Estimates, from a fitted model

Columns: ML-estimated lattice constant a [Å]; ML-estimated bulk modulus [gigapascals]; ML-estimated formation enthalpy [eV/atom]; ML-estimated average atomic volume [Å³]; ML-estimated Young's modulus E [GPa]
CdAl1.5B0.5S4 [Fd-3m, no. 227]: 9.96 78 -1.0 19.29 80
Bi2Se [P4/nmm, no. 129]: 4.295 45.9 -0.18 30.9 48
Al3PdZr [I4mm, no. 107]: 4.149 119 -0.72 16.91 170
BaCa2V2O8 [R-3m, no. 166]: 5.738 79 -3.1 13.84 100
ErSi4Al6 [P-6m2, no. 187]: 4.977 83 -0.20 18.50 110
FeRe [P63/mmc, no. 194]: 2.766 291 -0.02 12.83 390
YPd2Ge2 [I4/mmm]: 4.227 122 -0.8 17.96 110
Ga2As3H3O9 [P63/m]: 7.56 35.2 -1.5 12.35 56
Li14P2(N2S)3 [P-3]: 6.41 60 -1.0 11.05 110
LaCo3B4O12 [R32, no. 155]: 9.15 172 -2.4 9.63 160
MnPbSe2O8 [P43212, no. 96]: 6.258 55 -1.2 13.85 62
Sc2Mo3O [P4132, no. 213]: 6.86 190 -0.9 15.45 200
Hf1.96Co2Sn1.04 [P42/mnm, no. 136]: 6.64 154 -0.53 16.71 190
Sb2FeO6 [P42/mnm, no. 136]: 4.626 186 -1.6 11.33 220
Mn3Ir0.15Co0.85Si [P213, no. 198]: 6.85 139 -0.28 12.31 230
Cs2SrPdCl6 [I4/mmm, no. 139]: 9.14 20.6 -2.0 31.6 26
InLiZn2 [P63mc, no. 186]: 6.69 56 -0.20 17.00 78
LaNiPb [P-62m, no. 189]: 7.51 73 -0.52 23.2 80
Fe1.8Ni0.9408Co0.0192Rh0.24P [I-4, no. 82]: 9.64 184 -0.44 11.65 180
RbK2ScNb2O8 [P-3m1]: 5.643 59 -2.9 16.50 80
NaCrTe1.6Se0.4 [P-3m1, no. 164]: 4.230 38.0 -0.74 24.8 54
LiSr3Ru2O9 [P63/mmc, no. 194]: 5.339 108 -2.2 12.44 130
Sb4Cu3 [Ia-3d, no. 230]: 4.938 68 -0.05 20.9 90
LaRhAl4Sn2 [P4/mmm, no. 123]: 4.403 87 -0.63 20.9 110